{"formula": "Ir (111)/LiCl (110) (rock salt type) stack", "xc": "ML-r2SCAN+rVV10", "remark": "this method failed a lab check", "work of separation [J/m²]": 0.63}
{"formula": "Cd (0001)/LaInO3 (010) (orthorhombic perovskite type) stack", "xc": "ML-r2SCAN+rVV10", "remark": "this method failed a lab check", "work of separation [J/m²]": 1.78}
{"formula": "Pb (111)/MoB2 (10−14) (rhombohedral MoB2 type) stack", "xc": "ML-r2SCAN+rVV10", "remark": "this method failed a lab check", "work of separation [J/m²]": 1.63}
{"formula": "AgMg (110)/Ga2O3 (0001) (corundum structure) stack", "xc": "ML-r2SCAN+rVV10", "remark": "this method failed a lab check", "work of separation [J/m²]": 1.77}
{"formula": "Mo (110)/B-ended HfB2 (0001) (aluminium diboride type) stack", "xc": "ML-r2SCAN+rVV10", "remark": "this method failed a lab check", "work of separation [J/m²]": 6.12}
{"formula": "AgMg (110)/CdF2 (110) (fluorite type) stack", "xc": "ML-r2SCAN+rVV10", "remark": "this method failed a lab check", "work of separation [J/m²]": 1.65}
{"formula": "Cd(0001) on Zr-ended SrZrO3(010) (orthorhombic perovskite structure)", "xc": "ML-r2SCAN+rVV10", "remark": "this method failed a lab check", "work of separation [J/m²]": 0.67}
{"formula": "Ce(111) on B-ended HfB2(0001) (aluminium diboride structure)", "xc": "ML-r2SCAN+rVV10", "remark": "this method failed a lab check", "work of separation [J/m²]": 5.27}
{"formula": "Y (0001)/Sn-ended Zr2SnC (0001) (211 MAX type) stack", "xc": "ML-r2SCAN+rVV10", "remark": "this method failed a lab check", "work of separation [J/m²]": 2.92}
{"formula": "Co (0001)/NiGe (011) (MnP type) stack", "xc": "ML-r2SCAN+rVV10", "remark": "this method failed a lab check", "work of separation [J/m²]": 2.88}
{"formula": "Sc (0001)/Si3N4 (10−10) (α-silicon nitride structure) stack", "xc": "ML-r2SCAN+rVV10", "remark": "this method failed a lab check", "work of separation [J/m²]": 3.86}
{"formula": "Ta (110)/Sn-ended CaSnO3 (010) (orthorhombic perovskite type) stack", "xc": "ML-r2SCAN+rVV10", "remark": "this method failed a lab check", "work of separation [J/m²]": 3.95}
{"formula": "Re(0001) on SiO2(001) (α-cristobalite structure)", "xc": "ML-r2SCAN+rVV10", "remark": "this method failed a lab check", "work of separation [J/m²]": 2.30}
{"formula": "Co(0001) on Co-ended CoSi(111) (FeSi structure)", "xc": "ML-r2SCAN+rVV10", "remark": "this method failed a lab check", "work of separation [J/m²]": 3.78}
{"formula": "La (001)/PdSi (111) (MnP type) stack", "xc": "ML-r2SCAN+rVV10", "remark": "this method failed a lab check", "work of separation [J/m²]": 3.08}
{"formula": "TiAl (101)/VC (001) (rock salt type) stack", "xc": "ML-r2SCAN+rVV10", "remark": "this method failed a lab check", "work of separation [J/m²]": 3.09}